Approximate values from a learned model for real and hypothetical materials (not calculations)

Formula; Method; Remark; Formation energy [eV/atom]
amorphous Ca66C34 at 1.972 g/cm³; ML-r2SCAN+rVV10; a learned potential made the glass; -0.01
La0.56Nb0.22Se0.22 glass; ML-r2SCAN+rVV10; a learned potential made the glass; -0.66
amorphous 63.7SiO2–24.6SrO–8.4Al2O3–3.4B2O3 (mol%); ML-r2SCAN+rVV10; a learned potential made the glass; -3.09
glassy Co0.91B0.05Ga0.04; ML-r²SCAN; a learned potential made the glass; 0.09
S0.7Si0.15Te0.15 glass; ML-r2SCAN+rVV10; a learned potential made the glass; -0.22
amorphous Y77Zr17Si6 oxide; ML-r2SCAN+rVV10; a learned potential made the glass; -3.77
ZnInGaOx glass (Zn:In:Ga = 39:31:30); ML-r2SCAN+rVV10; a learned potential made the glass; -1.77
glassy Hf0.5Ta0.2Co0.16C0.14; ML-r²SCAN; a learned potential made the glass; -0.18
amorphous Zr59B33Si8; ML-r²SCAN; a learned potential made the glass; -0.38
amorphous 63.9HfO2–14.3Al2O3–13.6Sc2O3–8.2La2O3 (mol%); ML-r2SCAN+rVV10; a learned potential made the glass; -3.66
S0.48Sb0.41Se0.11 glass; ML-r2SCAN+rVV10; a learned potential made the glass; -0.19
glassy Sr0.88B0.12 (density 2.267 g/cm³); ML-r2SCAN+rVV10; a learned potential made the glass; 0.09